Compound & Symmetry & Case & Method & Remark & Result \\
\hline
Cu2Ni4Sn6BPt6 & P-3m1, No. 164 & - & ML-r²SCAN & - & K0 155 GPa \\
BONH2 & Pna21, No. 33 & - & ML-GW (G0W0@r2SCAN) & - & estimated bandgap energy 8.86 eV \\
Sn3Mo(PO4)6 & R3 & - & ML-r²SCAN & - & static k value 8.3 \\
K3Ga4Cu2BiO12 & C2/m, No. 12 & - & ML-r²SCAN & - & modulus of rigidity (G) 41.2 GPa \\
ordered Cd0.75Zn0.25S & P-43m, No. 215 & Li_Cd center, in the growth that favours it most & ML-r2SCAN with HSE06 band edges & further charges may be stable & E_form (EF at midgap) 0.29 eV \\
amorphous Ta46Ti38Hf16 oxide & - & - & ML-r2SCAN+rVV10 & a learned potential made the glass & tensile modulus 107 GPa \\
B21H16O3 & P21, No. 4 & - & ML-r2SCAN+rVV10 & - & effective mass of a hole (m*h) 14.2 m_0 \\
a-Ti0.48Si0.33Hf0.19O2 & - & - & ML-r2SCAN+rVV10 & a learned potential made the glass & formation energy per atom (E_form) -3.25 eV atom⁻¹ \\